Estimates, from a fitted model

compound | ML-estimated bandgap [eV]
Pr$_{2}$W$_{0.2}$Te$_{0.8}$O$_{6}$ (space group P2$_{1}$2$_{1}$2$_{1}$), 3.5
CsPbBr$_{1.24}$Cl$_{1.76}$, 2.7
Br$_{6}$HgLi$_{4}$, 3.7
Bi$_{1.39}$Sb$_{0.61}$Te$_{2}$O, 0.41
HgAg$_{2}$SiSe$_{4}$, 1.5
CsErZn0.75Cd0.25Se3, 2.5
Ca$_{3}$Ni$_{2}$(FO$_{2}$)$_{2}$, 3.5
Rb0.9Cs0.1YTe2, 2.4
La$_{3}$Tm$_{2}$Ga$_{9}$O$_{21}$, 4.7
Cd3SiGe2As6, 0.9
Tb$_{4}$Te$_{3}$O$_{4}$, 1.4
NaGaSnS$_{4}$, 2.8
Ca$_{3}$As$_{2}$, 1.6
P$_{0.9}$As$_{0.1}$Cl$_{3}$O, 4.3
Zn$_{0.7}$Ca$_{0.3}$O, 3.8
Cs5ReO6, 2.5
Li$_{0.8}$Na$_{0.2}$I, 5.7
PrB$_{9.6}$O$_{2.4}$, 2.6
Cd$_{0.98}$Zn$_{0.02}$Ga$_{4}$As$_{4}$S, 1.4
CsBa$_{4}$Nb$_{3}$O$_{12}$, 4.3
CsGdSe$_{4}$Ge, 2.4
MgMo$_{2.91}$Cu$_{0.09}$S$_{4}$, 1.1
NaIn$_{2}$AgSe$_{4}$, 1.5
Pb$_{0.2}$Eu$_{0.8}$Te$_{0.45}$Se$_{0.35}$S$_{0.2}$, 1.3